Output of a DFT surrogate for possibly hypothetical materials (not first-principles results)

compound	space group	theory	stiffness matrix element C12 [GPa]
C8H14ClNO	P21	ML-r2SCAN	9
Er4AgIn3	Pmmm	ML-r2SCAN	57
NaSr2CrF8	P21/c	ML-r2SCAN+U	41
PrAg5F8	I-4m2	ML-r2SCAN	68
Hf5Rh6Au	Immm	ML-r2SCAN	170
Zn2In9Sn	P4/mmm	ML-r2SCAN	43
CoB2S4	P-3m1	ML-r2SCAN+rVV10	55
La5Ga3	P4/ncc	ML-r2SCAN	32
IrNbF4	C2/c	ML-r2SCAN+U	28
TiIr5Au2	I4/mmm	ML-r2SCAN	201
LiMg7Te7Cl	Cm	ML-r2SCAN+rVV10	25
TaNbVTe3O3	C2/m	ML-r2SCAN+rVV10	36
Sc2(CN2)3	C2/m	ML-r2SCAN	57
Sr3Ag2In7	R-3m	ML-r2SCAN	30
Y2Al	I4/mmm	ML-r2SCAN	33
Ni4GaP3	P-6m2	ML-r2SCAN	142